Properties predicted by machine learning:

| Compound | Symmetry | Theory | Result |
|---|---|---|---|
| LiSrB3S6 | Cc | ML-HSE06+D3 | ion-clamped dielectric constant 3.88 |
| RbKLi2O2 | P4/nmm | ML-r2SCAN | electronic contribution to the dielectric constant from r2SCAN 2.95 |
| ordered CdSn0.5Si0.5As2 | I-4 | ML-r2SCAN | electronic contribution to the dielectric constant from r2SCAN 12.6 |
| TiFe4Ge3 | Im-3m | ML-r2SCAN | ion-clamped dielectric constant 30.3 |
| Sb2P3Te9 | P622 | ML-r2SCAN | electronic contribution to the dielectric constant from r2SCAN 14.1 |
| LuGaO3 | P63/mmc | ML-r2SCAN | electronic contribution to the dielectric constant from r2SCAN 3.94 |
| Cs4CdSr3F12 | Cc | ML-r2SCAN+U and HSE06 | ion-clamped dielectric constant 2.12 |
| ordered Ba2SiTe2.5S1.5 | C2221 | ML-r2SCAN and r2SCAN+rVV10 | ion-clamped dielectric constant 5.83 |
| Ca3Ga2Sn4O14 | C2 | ML-r2SCAN | ion-clamped dielectric constant 3.55 |
| RbNa2PO4 | Pmn21 | ML-r2SCAN | ion-clamped dielectric constant 2.31 |
| Rb2MnFe(CN)6 | Fm-3m | ML-r2SCAN and HSE06 | ion-clamped dielectric constant 2.87 |
| AgCu2TaSe4 | P-42m | ML-r2SCAN | electronic contribution to the dielectric constant from r2SCAN 6.01 |
| NiSc2O4 | P-1 | ML-HSE06, on the structure from r2SCAN+U | ion-clamped dielectric constant 4.17 |
| YIn2GaSe6 | P-1 | ML-r2SCAN and r2SCAN+rVV10 | ion-clamped dielectric constant 6.99 |
| Al9CrO12(BO3)2 | P1 | ML-HSE06 | ion-clamped dielectric constant 2.76 |
| Ba4MnSi3O12 | Im-3m | ML-r2SCAN+U and HSE06 | ion-clamped dielectric constant 4.41 |